ML-r2SCAN+rVV10 with HSE06 band edges gives a silicon carbide (110) [F-43m]/Zr3GeO8(101) [I-42m] junction a valence band offset Ev(SiC) − Ev(Zr3GeO8) of 2.55 eV.
ML-r2SCAN+rVV10 predicts that P1 Sc1 Se4 (#2) (T/K = 300) has a kL (no isotope scattering) of 1.89 W/(m K).
ML-DFT-r2SCAN gives the (100) surface of CaHfTe3 (Pnma) an E_surf of 0.35 J/m2.
ML-r2SCAN+rVV10 predicts that neutral Va_Zn in Mo1 O6 W1 Zn1 (#18) (Zn-rich regime) has a defect formation enthalpy ΔHf of 2.87 eV.
ML-DFT-r2SCAN gives In4 La1 Pd5 (#123) a plasma frequency of 5.62 eV.
ML-r2SCAN+rVV10 predicts that S1 Se1 Zn2 (#33) has a predicted Eg of 2.36 eV.
ML-HSE06 with spin–orbit coupling predicts that the junction between Cd0.125Mg0.875Te and In0.75Al0.25Sb, coherently strained to (001)-oriented InP0.5625Sb0.4375 (remark: this method failed a lab check) has a valence band offset Ev(Cd0.125Mg0.875Te) − Ev(In0.75Al0.25Sb) of -1.38 eV.
ML-DFT-r2SCAN predicts that B2 La1 Ni8 Zr1 (#191) has a predicted Eg of 0.00 eV.
ML-DFT-r2SCAN gives BaPt on top of hafnium oxide (remark: a learned potential made the glass; this method failed a lab check) a Φm,eff of 3.37 eV.
ML-DFT-r2SCAN gives a-SiSrTiOx (Si:Sr:Ti = 56:37:7) (remark: a learned potential made the glass) a formation energy per atom (ΔEf) of -3.12 eV atom⁻¹.
ML-r2SCAN+rVV10 predicts that Cl6 In1 K2 Y1 (#146) has an electron band mass of 1.97 mₑ.
an ML model of a dielectric-dependent hybrid with spin–orbit coupling gives the junction between sodium tantalate and Sr0.5Pb0.5TiO3, coherently strained to (001)-oriented LaAlO3 (remark: this method failed a lab check) a conduction band offset Ec(Sr0.5Pb0.5TiO3) − Ec(NaTaO3) of -0.42 eV.
ML-r2SCAN with hybrid band edges predicts that Sc0.6Ta0.4O1.63N0.18 in contact with 4H-SiC (remark: a learned potential made the glass; this method failed a lab check) has a conduction band offset (CBO, Sc0.6Ta0.4O1.63N0.18 relative to 4H-SiC) of 0.21 eV.
ML-r2SCAN+U gives RbCoF4 (P21/c) (at 300 K) a kL (no isotope scattering) of 1.09 W/(m K).
ML-HSE06 with spin–orbit coupling predicts that the junction between gallium arsenide and In0.4375Ga0.5625As0.3125P0.6875, coherently strained to (110)-oriented GaAs (remark: this method failed a lab check) has a valence band offset Ev(GaAs) − Ev(In0.4375Ga0.5625As0.3125P0.6875) of 0.23 eV.
ML-r2SCAN+rVV10 predicts that Ga1 In7 P8(100) surface (#216) (from the bulk band edges) has a VBM depth below vacuum of 4.96 eV.
ML-r2SCAN+rVV10 with HSE06 band edges gives monolayer zirconium diselenide contacted by silver(111) (remark: this method failed a lab check) an electron injection barrier of 0.21 eV.
ML-DFT-HSE06 predicts that beryllium orthosilicate (#111) has an electronic part of the relative permittivity (εel) of 2.81.
ML-DFT-r2SCAN gives zinc telluride (001) contacted by iron an interface energy E_int of 3.39 J/m2.
ML-DFT-r2SCAN gives the Ge_Pt–Pt_Ge double antisite in Ge8 Pt21 (#88) (charge: 0) a formation energy of a pair of neighbouring anti-site defects of 1.38 eV.
ML-HSE06 with spin–orbit coupling predicts that In0.3125Ga0.6875P/InAs on AlAs0.9375Sb0.0625(001) (remark: this method failed a lab check) has a conduction band offset Ec(InAs) − Ec(In0.3125Ga0.6875P) of -0.82 eV.
ML-DFT-r2SCAN predicts that a dilute solid solution of strontium in columbium has an impurity solution energy relative to its pure element of 3.37 eV.
ML-HSE06 with spin–orbit coupling gives the junction between In0.375Al0.625P and AlAs0.4375P0.5625, coherently strained to (110)-oriented GaAs (remark: this method failed a lab check) a conduction band offset Ec(AlAs0.4375P0.5625) − Ec(In0.375Al0.625P) of -0.12 eV.
ML-r2SCAN+rVV10 with HSE06 band edges predicts that a tungsten(110) [Im-3m] contact on barium hexafluorotitanate (10-10) [R-3m] (remark: this method failed a lab check) has an electron injection barrier of 0.60 eV.